Machine-learning estimates, not calculations

Crystal & Functional & Remark & W_sep [J m⁻²] \\
\hline
Rb2PtC2(10-10) [P-3m1] covered by CdCN2(01-12) [R-3m] & estimated r2SCAN+rVV10 & - & 0.41 \\
interface between Ir(001) and LiCl(110) & estimated r2SCAN+rVV10 & this method failed a lab check: a work of adhesion's change between two substrates & 0.71 \\
SrHg(111) [Pm-3m] covered by LaRh(010) [Cmcm] & estimated r2SCAN+rVV10 & - & 1.3 \\
HfB12(100) [Fm-3m] covered by Nb(100) [Im-3m] & estimated r2SCAN+rVV10 & - & 5.33 \\
Sr2TiO4(001) [I4/mmm] covered by PdS2(001) [Pbca] & estimated r2SCAN+rVV10 & - & 0.56 \\
Nb5Ge3(110) [I4/mcm] covered by Nb3Sn(110) [Pm-3n] & estimated r2SCAN+rVV10 & - & 4.54 \\
ThNiSn(110) [F-43m] covered by V3Ge(110) [Pm-3n] & estimated r2SCAN+rVV10 & this method failed a lab check: work of separation & 3.23 \\
Ni3Si(110) [Pm-3m] covered by Ti3O(10-10) [P-31c] & estimated r2SCAN+rVV10 & - & 4.66 \\
Pd4Se(100) [P-421c] covered by ScRh3(100) [Pm-3m] & estimated r2SCAN+rVV10 & - & 4.12 \\
IrP3(100) [Im-3] covered by GaAs(100) [F-43m] & estimated r2SCAN+rVV10 & - & 1.73 \\
NiSi2(110) [Fm-3m] covered by TaP(103) [I41md] & estimated r2SCAN+rVV10 & - & 1.77 \\
BaHCl(101) [P4/nmm] covered by SrMg2As2(10-11) [P-3m1] & estimated r2SCAN+rVV10 & - & 0.72 \\
ZrO2(001) [P42/nmc] covered by YRh2(100) [Fd-3m] & estimated r2SCAN+rVV10 & this method failed a lab check: work of separation & 2.16 \\
Cu3Al(021) [Pmmn] covered by NbIr(100) [P4/mmm] & estimated r2SCAN+rVV10 & - & 4.07 \\
BaMg2As2(0001) [P-3m1] covered by NaMgF3(010) [Pnma] & estimated r2SCAN+rVV10 & - & 0.9 \\
interface between Ce(001) and IrO2(110) & estimated r2SCAN+rVV10 & this method has passed no lab check, and failed one on pairs that react & 5.55 \\